Values estimated by a neural network for real and hypothetical materials (not calculations).

* β-Al0.75In0.5Ga0.75O3/β-Al0.75Ga1.25O3 on β-Al1.5Ga0.5O3(−201): an ML model of a dielectric-dependent hybrid+SOC (remark: this method failed a lab check) barrier height for electrons going from β-Al0.75In0.5Ga0.75O3 to β-Al0.75Ga1.25O3 0.60 eV
* HfCuSN (112) surface (space group P4/nmm): ML-RPBE RPBE adsorption energy of O 0.52 eV
* Ti3O5Si (space group P-3): ML-r²SCAN+U shear modulus μ 76 GPa
* C34H32Cl4O8Ca2 (space group P-1): ML-r²SCAN+rVV10 valence-band hole effective mass 10.3 m_0
* CsRbMg6HgBr16 (space group P2/m): ML-r²SCAN+rVV10 valence-band hole effective mass 3.07 m_0
* AgGa(SeO3)2 (011) surface (space group Pnma): ML-r2SCAN surface energy per unit area 0.41 J m⁻²
* CaHfIrO6 (space group P-31c), silicon substitutional on hafnium (SiHf), at the defect's most favorable μ limit: ML-r²SCAN with HSE06 band edges (remark: further charges may be stable) formation energy with the Fermi level at midgap 1.67 eV
* Y3LiSnS7 (space group P6_3): ML-GW (G0W0@r²SCAN) predicted band gap 3.38 eV